Estimates for ideal, clean interfaces

According to estimated r²SCAN+rVV10, Cmcm CrB(010) on Amm2 BaTiO3(010) (remark: this method failed a lab check: work of separation) has an interface separation energy of 1.57 J/m2.

At the estimated r²SCAN+rVV10 level, VRh3(111) deposited on CaI2(0001) (remark: this method failed a lab check: work of separation) shows an interface separation energy of 0.41 J/m2.

According to estimated r²SCAN+rVV10, Au(001) on top of C-terminated Ti3AlC(001) (remark: this method has passed no lab check, and failed one on pairs that react) has a work of interfacial separation per unit area of 2.75 J/m2.

At the estimated r²SCAN+rVV10 level, TiAl(110) deposited on cubic GeTe(110) (remark: this method failed a lab check: work of separation) shows an interface separation energy of 1.86 J/m2.

According to estimated r²SCAN+rVV10, P6/mmm ThNi2(10-10) on I4/m Zr5Te4(100) has an interface separation energy of 2.47 J/m2.

According to estimated r²SCAN+rVV10, Fm-3m LaMg3(110) on Fm-3m Cs2SnCl6(110) (remark: this method failed a lab check: work of separation) has an interface separation energy of 1.04 J/m2.

At the estimated r²SCAN+rVV10 level, Mg(0001) deposited on WSi2(001) shows an interface separation energy of 2.14 J/m2.

At the estimated r²SCAN+rVV10 level, Cr3C(001) deposited on Sr2Sn(101) (remark: this method failed a lab check: work of separation) shows an interface separation energy of 2.56 J/m2.

At the estimated r²SCAN+rVV10 level, YP(100) deposited on Ba2NF(10-14) (remark: this method failed a lab check: work of separation) shows an interface separation energy of 1.28 J/m2.

At the estimated r²SCAN+rVV10 level, Mg(0001) deposited on CsN3(110) (remark: this method failed a lab check: work of separation) shows an interface separation energy of 0.06 J/m2.

At the estimated r²SCAN+rVV10 level, Al(110) deposited on Pd3Sn(110) shows an interface separation energy of 4.48 J/m2.

According to estimated r²SCAN+rVV10, Fm-3m Au(100) on P3121 IrGe4(10-11) has an interface separation energy of 1.93 J/m2.